Crystal; Symmetry; Method; Remark; Highest phonon wavenumber at q = 0 (without LO–TO splitting) [cm^-1]
Sr9La4Gd8O27; No. 9; ML-r²SCAN; without LO-TO splitting; 573